# Values estimated by a neural network (not first-principles results)

Q: What does ML-DFT-r2SCAN give for Mg5Cr7O16 (C2221)?
A: The ΔHf is -2.6 eV per atom.

Q: What does ML-DFT-r2SCAN give for VRhGa2 (P4/mmm)?
A: The modulus of elasticity in shear is 75 GPa.